Values estimated by a neural network for possibly hypothetical materials (not first-principles results).

Task: estimate the ML-r2SCAN+rVV10 with HSE06 band edges result for the Bi2Se3O10 (110) (C2/c)/CuSbS2 (001) (Pnma) interface.
Answer: CBO (film − the substrate) 0.68 eV

Task: estimate the ML-r2SCAN+U result for BaMo3O10 (space group No. 14).
Answer: predicted E_g^dir 2.92 eV

Task: estimate the ML-r2SCAN+U result for CrO3Sr (space group No. 142).
Answer: ν 0.255

Q: What does ML-r²SCAN give for CClO3RbSr (space group No. 187)?
A: The ν is 0.290.

Q: What does ML-r²SCAN give for AsNaO4Rb2 (space group No. 36)?
A: The integrated molar absorption coefficient of the strongest IR band is 525 km/mol.

Task: estimate the ML-r2SCAN+SOC result for Si15H13F (space group Cc).
Answer: spin-splitting energy ΔE (VB) 0.05 meV

Q: What does ML-r²SCAN give for CuMgS3Y (space group No. 82)?
A: The elastic tensor component C12 is 52 GPa.

Q: What does ML-HSE06 give for TlAlSb2 (space group I-42d)?
A: The mean atomic volume is 32.8 Å³/atom.